| crystal | symmetry | functional | Debye temperature θD from the average phonon frequency [K] |
|---|---|---|---|
| Sn2Na2Se5 | No. 15 | ML-r2SCAN+rVV10 | 250 |
| HoNaO2 | No. 166 | ML-r2SCAN meta-GGA | 533 |